{"compound": "PbO", "space_group": "P4/nmm", "system": "substitutional Tb impurity at the Pb site", "method": "ML-DD-RSH-CAM", "remark": "further charges may be stable; 4f levels left out", "transition level ε(+1/0) measured from the VBM [eV]": 2.37}
{"compound": "NaReO4", "space_group": "Cmcm", "system": "Re on O's site", "method": "ML-DD-RSH-CAM", "remark": "further charges may be stable", "transition level ε(+1/0) measured from the VBM [eV]": 5.08}
{"compound": "Rh₂O₃(II)", "system": "H interstitial", "method": "ML-HSE06", "remark": "further charges may be stable", "transition level ε(+1/0) measured from the VBM [eV]": 1.98}
{"compound": "GaCd₂AgSe₄", "space_group": "I-42m", "system": "substitutional Tm impurity at the Cd site", "method": "ML-HSE06", "remark": "further charges may be stable; 4f levels left out", "transition level ε(+1/0) measured from the VBM [eV]": 1.44}
{"compound": "Ca3Al3NbSi2O14", "space_group": "P321", "system": "Cl on O's site", "method": "ML-HSE06", "remark": "further charges may be stable", "transition level ε(+1/0) measured from the VBM [eV]": 4.48}
{"compound": "Li₈N₂Se", "space_group": "I4₁md", "system": "vacancy on the N sublattice", "method": "ML-DD-RSH-CAM", "remark": "further charges may be stable", "transition level ε(+1/0) measured from the VBM [eV]": 3.53}
{"compound": "SnZnS₃", "space_group": "Pnma", "system": "S self-interstitial", "method": "ML-HSE06", "remark": "further charges may be stable", "transition level ε(+1/0) measured from the VBM [eV]": 0.81}
{"compound": "PtSiSb", "space_group": "Pbca", "system": "H interstitial", "method": "ML-DD-RSH-CAM", "remark": "further charges may be stable", "transition level ε(+1/0) measured from the VBM [eV]": 0.23}
{"compound": "InAlO3", "space_group": "P63/mmc", "system": "Cl on O's site", "method": "ML-HSE06", "remark": "further charges may be stable", "transition level ε(+1/0) measured from the VBM [eV]": 4.05}
{"compound": "SnO2", "space_group": "Pbcn", "system": "interstitial H", "method": "ML-HSE06", "remark": "further charges may be stable", "transition level ε(+1/0) measured from the VBM [eV]": 3.14}
{"compound": "IrLa₃O₆", "space_group": "R-3", "system": "vacancy on the O sublattice", "method": "ML-DD-RSH-CAM", "remark": "further charges may be stable", "transition level ε(+1/0) measured from the VBM [eV]": 1.76}
{"compound": "takedaite (Ca₃B₂O₆)", "system": "substitutional F impurity at the O site", "method": "ML-r2SCAN with HSE06 band edges", "remark": "further charges may be stable", "transition level ε(+1/0) measured from the VBM [eV]": 4.81}
{"compound": "Be₂Sr₄Sb₂S₃", "space_group": "P-3m1", "system": "Sr on the Sb site", "method": "ML-HSE06", "remark": "further charges may be stable", "transition level ε(+1/0) measured from the VBM [eV]": 0.78}
{"compound": "Lu2O2(CN2)", "space_group": "P-3m1", "system": "N on Lu's site", "method": "ML-r2SCAN with HSE06 band edges", "remark": "further charges may be stable", "transition level ε(+1/0) measured from the VBM [eV]": 1.24}
{"compound": "SnZnSrS₄", "space_group": "Fdd2", "system": "substitutional Sb impurity at the Sn site", "method": "ML-HSE06", "remark": "further charges may be stable", "transition level ε(+1/0) measured from the VBM [eV]": 1.95}
{"compound": "HfTiO4", "space_group": "P-1", "system": "S on O's site", "method": "ML-r2SCAN with HSE06 band edges", "remark": "further charges may be stable", "transition level ε(+1/0) measured from the VBM [eV]": 1.77}
{"compound": "SnSe₂O₅", "space_group": "Pbcn", "system": "substitutional Zn impurity at the Sn site", "method": "ML-r2SCAN with HSE06 band edges", "remark": "further charges may be stable", "transition level ε(+1/0) measured from the VBM [eV]": 0.50}
{"compound": "SnS₂", "space_group": "P-3m1", "system": "substitutional Br impurity at the S site", "method": "ML-r2SCAN+rVV10 with HSE06 band edges", "remark": "further charges may be stable", "transition level ε(+1/0) measured from the VBM [eV]": 2.18}
{"compound": "CdGeAsP", "space_group": "I2₁2₁2₁", "system": "H interstitial", "method": "ML-r2SCAN with HSE06 band edges", "remark": "further charges may be stable", "transition level ε(+1/0) measured from the VBM [eV]": 1.02}
{"compound": "Mg4BeZn3Te5Se3", "space_group": "C2/c", "system": "Al on Mg's site", "method": "ML-HSE06", "remark": "further charges may be stable", "transition level ε(+1/0) measured from the VBM [eV]": 2.57}
{"compound": "BaZrO3", "space_group": "I4/mcm", "system": "Fe on Zr's site", "method": "ML-HSE06", "remark": "further charges may be stable", "transition level ε(+1/0) measured from the VBM [eV]": 0.88}
{"compound": "Ga4SnO7", "space_group": "Pmn21", "system": "Ga on Sn's site", "method": "ML-r2SCAN with HSE06 band edges", "remark": "further charges may be stable", "transition level ε(+1/0) measured from the VBM [eV]": 2.17}
{"compound": "HgCu₂SiSe₄", "space_group": "Pmn2₁", "system": "substitutional Fe impurity at the Cu site", "method": "ML-DD-RSH-CAM", "remark": "further charges may be stable", "transition level ε(+1/0) measured from the VBM [eV]": 1.70}
{"compound": "Ba2Mg(BO3)2", "space_group": "R-3m", "system": "Dy on Ba's site", "method": "ML-HSE06", "remark": "further charges may be stable; 4f levels left out", "transition level ε(+1/0) measured from the VBM [eV]": 4.67}